Throughout this document, values are a machine-learned model's estimates of what the named functional would produce, not calculations or measurements. Some random noise has been added.

For reference, the ML-estimated r2SCAN minimum segregation energy (interface minus semiconductor interior, at the most favourable site) for H at an interstitial site in the interfacial region of Ca5Ge3/Si(110) (remark: an idealized interface) is -1.30 eV.
Within the ML-estimated r2SCAN+rVV10 approximation, the separation energy per unit area (after relaxation, impurity kept on the side that minimizes the energy) for an interface holding B at an areal density of 9.8 nm^-2 between Mo(110) and N-ended ε-Fe2N-type Ta2N(11-21) (remark: this method has passed no lab check, and failed one on pairs that react) takes the value about 2.9 J/m2.
The value we adopt for the ML-estimated r2SCAN segregation energy per atom (most stable interface position minus a position inside the semiconductor) of an extra S atom between lattice sites at the interface of Mo3Ga on Si(111) (remark: an idealized interface) is about -3.64 eV.
Turning to an extra Cl atom between lattice sites paired with the H-on-N substitution at nearest-neighbour distance in BN (F-43m) (remark: all defects neutral), the ML-estimated HSE06 pairwise binding energy amounts to 9.9 eV.
